These calculated values have been blurred a little, so none is exact

compound, space group, case, method, remark, result
4H-SiC, -, complex of oxygen at a carbon site and a Sc_Si substitution, approximate HSE06, -, E_B (neutral) 3.76 eV
polar orthorhombic HfO2, -, N_O-Y_Hf complex, approximate HSE06, -, binding energy of the pair in charge state +2 0.68 eV
zinc-blende GaAs, -, As on Ga's site next to As on Ga's site, approximate HSE06, -, binding energy (Fermi level at the valence band's top) -0.66 eV
rock-salt MgO, -, hydrogen interstitial beside a vacancy on the magnesium site, approximate HSE06, -, neutral-state association energy 7.49 eV
diamond cubic Si, Fd-3m, S at a site normally held by Si and a single C atom replacing Si on neighbouring sites, approximate HSE06, -, equilibrium binding energy at the valence band's top 0.34 eV
wurtzite GaN, -, Cd at a Ga site paired with a Li interstitial, approximate HSE06, -, E_B (neutral) 3.48 eV
"SiGe, ordered as zinc blende (the real alloy is random)", -, nearest-neighbour pair of one P atom in place of a host Si atom and P on the Si sublattice, approximate HSE06, P_Si–P_Si can rearrange into a lower defect; P_Si(+1) can rearrange into a lower defect, neutral-state association energy 0.04 eV
HfZrO4, Pc, "lanthanum in place of one zirconium atom next to strontium on the hafnium site, an ordered alloy", approximate HSE06, the host may rearrange around La_Zr–Sr_Hf(+2); the host may rearrange around Sr_Hf(+2), fixed-charge binding energy (q = +2) 0.57 eV